All results below come from a machine-learned surrogate that estimates what the named method would give; none is a calculation or measurement. Some random noise has been added.

As for an interstitial Ta atom paired with Cu at a site normally held by Si at nearest-neighbour distance in SiGe (F-43m), the neutral-pair binding energy (positive when the pair is more stable than its separate neutral parts) with surrogate HSE06 comes out at about 2.6 eV.
[surrogate HSE06] The neutral binding energy (referenced to the two isolated neutral defects, positive if pairing is favoured) for Fe at a site normally held by Ge paired with a single Ti interstitial at nearest-neighbour distance in Ge is about 2.3 eV.
When a complex of Zr on the Si sublattice and Re on the Ge sublattice at nearest-neighbour separation in SiGe, ordered as zinc blende (the real alloy is random) (remark: all defects neutral) is treated with surrogate HSE06, the binding energy is 1.67 eV.
According to surrogate HSE06, the pair dissociation energy (energy needed to split the neutral pair into isolated neutral defects) for one Zn atom in an interstitial position paired with Sn occupying one Ge site at nearest-neighbour distance in germanium equals 0.53 eV.
Question: For the first-neighbour pair formed by Ti on the Si sublattice and W at an interstitial site in silicon (remark: all defects neutral), what is the defect-pair binding energy in surrogate HSE06? Answer: 1.9 eV.
We report the surrogate HSE06 interstitial-to-cluster binding energy for the defect in Ge (Fd-3m) made by adding one Al atom in an interstitial position to a vacant site bordered by one As in substitutional positions (remark: all defects neutral) as 5.3 eV.
Q: What is the surrogate HSE06 binding energy for W occupying one Ge site next to H on the Ge sublattice in germanium (remark: all defects neutral)? A: about 1.73 eV.
The surrogate HSE06 number for the neutral-pair binding energy (positive when the pair is more stable than its separate neutral parts) of SiGe, ordered as zinc blende (the real alloy is random) with substitutional S on the Ge site sitting right next to Hf occupying one Ge site is about 0.29 eV.
Result for the first-neighbour pair formed by a single Y atom replacing Si and Bi occupying one Si site in SiGe, ordered as zinc blende (the real alloy is random), surrogate HSE06 level, defect binding energy (pair and separate parts all uncharged, positive means bound): 1.6 eV.
What does surrogate HSE06 give for the defect binding energy (pair and separate parts all uncharged, positive means bound) of substitutional Mg on the Ge site adjacent to the Hf_Ge substitutional defect in SiGe? 1.0 eV.
For a system consisting of the Fe interstitial next to an interstitial Pt atom in SiGe, ordered as zinc blende (the real alloy is random), the surrogate HSE06 binding energy (drop in energy from two distant neutral defects to one neutral pair) is 1.29 eV.
The surrogate HSE06 result for the pair binding energy (energy of the isolated neutral defects minus that of the neutral pair) of one F atom in place of a host Ge atom adjacent to an interstitial vanadium atom in Ge (Fd-3m) is 2.7 eV.
For one Zn atom in an interstitial position captured by an empty Si lattice site in SiGe (F-43m) (remark: all defects neutral), surrogate HSE06 gives the defect-defect binding energy as 4.0 eV.
